Surrogate-model predictions

* Ir(111) on MgGa2O4(001) (spinel structure): ML-r2SCAN+rVV10 (remark: this method failed a lab check: a work of adhesion's change between two substrates) interfacial cleavage energy 1.1 J m-2
* film of tetragonal PdHg(110) on trigonal barium zincate (10-10): ML-r2SCAN+rVV10 (remark: this method failed a lab check: work of separation) work of separation (WoS) 0.9 J m-2